Properties predicted by machine learning for known or invented materials (not first-principles results).

crystal	space group	theory	single-crystal elastic constant C44 [GPa]
CuCoW2	P4/mmm	ML-DFT-r2SCAN	149.7
Ga4Ir2Co	C2/m	ML-DFT-r2SCAN	70.4